Machine-learning estimates, not calculations

## C in Fd-3m, P_C-O_i pair
ML-estimated HSE06 results
complex binding energy with E_F at mid-gap: 0.07 eV

## 4H-SiC in P63mc, nearest-neighbour pair of one Mn atom in place of a host C atom and Pt on the Si sublattice
ML-HSE06 results
remark: shallow levels aren't counted
E(+2/+1) − E_VBM: 0.47 eV

## rhombohedral LiTaO3, +1 state of interstitial Ru atoms
surrogate r2SCAN results
migration barrier: 1.75 eV

## rutile TiO2, carbon replacing a titanium atom next to a F_i interstitial
ML-estimated HSE06 results
remark: shallow levels aren't counted
(+3/+1) level measured from the valence band maximum: 0.45 eV